Rough figures, taken from calculations and perturbed at random

With approximate HSE06, we obtain for Fe on Ga's site next to Ge on Ga's site in wurtzite GaN a binding energy (positive if they attract) (Fe_Ga(0) + Ge_Ga(+1) → Fe_Ga–Ge_Ga(+1)) of 0.03 eV.